Crystal & Symmetry & Case & Functional & Remark & Result \\
\hline
glassy Te$_{0.37}$Ag$_{0.35}$Sb$_{0.14}$Ge$_{0.14}$ & - & - & ML-r²SCAN with HSE06's shift & a learned potential made the glass; this method failed a lab check & estimated Tauc gap 0.49 eV \\
CrGe$_{3}$ & P$\bar{1}$, No. 2 & - & ML-r²SCAN & - & heat of formation 0.12 eV/atom \\
Ca$_{2}$HgGe & Fm$\bar{3}$m, No. 225 & - & ML-r²SCAN & - & estimated energy gap 0.05 eV \\
MgRhIrSn & F$\bar{4}$3m, No. 216 & - & ML-r²SCAN & - & ω$_{p}$ 4.58 eV \\
glassy Sr$_{0.5}$Si$_{0.43}$Sc$_{0.07}$O$_{1.47}$ & - & - & an ML model of a learned potential & - & volumetric mass density 3.66 g/cm³ \\
Ca$_{2}$Ni$_{4}$GaC$_{3}$ & I$\bar{4}$m2, No. 119 & - & ML-r²SCAN & - & K$_{0}$ 132 GPa \\
MgAu$_{2}$HfO$_{4}$ & Pbcn, No. 60 & (010) slab & ML-r²SCAN & - & ionization energy 5.22 eV \\
Ta$_{4}$Al$_{2}$Zn$_{2}$CoF$_{30}$ & P2$_{1}$/m, No. 11 & - & ML-r²SCAN+U+rVV10 & - & conduction-band effective mass 24.9 m_0 \\